# Approximate values from a learned model for real and hypothetical materials

When a (010) slab of monoclinic AlCsSeS in #9 (from the bulk band edges) is calculated with ML-hybrid DFT (HSE06), the valence band maximum below the vacuum level is 5.3 eV.
We ran ML-r2SCAN+rVV10 on CuAu(101) on Al2O3(11−20) (corundum structure) (remark: this method failed a lab check) and found that its reversible work per unit area to separate the interface into two free surfaces is 1.0 J/m2.
We ran ML-DFT (r2SCAN) on the (001) surface of Ag2ZnTiSe4 in I-4 and found that its γ_surf is 0.4 J/m2.
We ran ML-DFT (r2SCAN) on a (011̄) slab of triclinic potassium disulfate in #2 (from the bulk band edges) and found that its valence band maximum below the vacuum level is 7.4 eV.
When a (0001) slab of rhombohedral PuCe₃K₄Se₈ in #166 (from the bulk band edges) is calculated with ML-r2SCAN+rVV10, the valence band maximum below the vacuum level is 1.8 eV.
We ran ML-DFT (r2SCAN) on LaInO3 in P-3m1 (at 300 K) and found that its lattice thermal conductivity without isotope scattering is 7 W/m-K.
We ran ML-r2SCAN+rVV10 on Mg5Rh(CN2)6 in P31 and found that its predicted electronic band gap is 0.5 eV.
When tetragonal Co₅Ti₄Mg in #123 is calculated with ML-r2SCAN+rVV10, the formation energy per atom is -0.3 eV per atom.
We ran ML-r2SCAN+rVV10 with HSE06 band edges on the single-layer h-BN/As(011̄2) interface (remark: this method failed a lab check) and found that its n-type barrier height is 3.3 eV.
We ran ML-hybrid DFT (HSE06) on a (100) slab of monoclinic Ti₃Mg₂O₈ in #12 (from the bulk band edges) and found that its valence band maximum below the vacuum level is 6.8 eV.
We ran ML-r2SCAN+rVV10, quasi-harmonic to first order on tetragonal lithium gallium sulfide in #122 and found that its αV/3 at 300 K (r2SCAN) is 10 ×10⁻⁶ K⁻¹.
When monoclinic InSbTe₄ in #12 is calculated with ML-DFT (PBEsol), the formation energy per atom is -0.1 eV per atom.